Output of a DFT surrogate for possibly hypothetical materials (not first-principles results)

[ML-HSE06] La2CeTiS4 (P2/m): predicted band gap = 0.00 eV